Calculated results with some random noise added

Q: What does approximate HSE06 give for the Hf_Al-Si_Al complex in corundum (Al2O3)?
A: The association energy for Hf_Al(+1) + Si_Al(+1) → Hf_Al–Si_Al(+2) is -0.25 eV.

Task: estimate the approximate HSE06 result for B on Al's site next to Li on Al's site in wurtzite AlN (space group P63mc) (remark: the host may rearrange around B_Al–Li_Al(+2); the host may rearrange around B_Al–Li_Al(+1)).
Answer: ε(+2/+1) − E_V 0.46 eV

Task: estimate the approximate HSE06 result for a complex of Sr occupying one Hf site and Zr substituting for Hf at nearest-neighbour separation in monoclinic HfO2.
Answer: binding energy (positive if they attract) (Fermi level at mid-gap) -0.41 eV

Task: estimate the approximate HSE06 result for the 0 state of interstitially diffusing He in SiC (space group P63mc) (4H).
Answer: rate-limiting migration barrier (within the (0 0 1) plane) 2.39 eV

Q: What does approximate HSE06 give for tungsten in place of one hafnium atom beside a F_O substitution in HfZrO4 (space group Pc) (an ordered alloy) (remark: some electrons of F_O–W_Hf(-5) may be the host's own; F_O–W_Hf(-5) may not be converged; some electrons of W_Hf(-6) may be the host's own; W_Hf(-6) may not be converged; the host may rearrange around W_Hf(-6))?
A: The binding energy at E_F = the conduction band's bottom is 0.86 eV.

Task: estimate the approximate HSE06 result for substitutional C on the O sublattice next to Mg replacing a Ga atom in beta-Ga2O3 (space group C2/m).
Answer: energy released by the reaction C_O(+3) + Mg_Ga(-1) → C_O–Mg_Ga(+2) 0.42 eV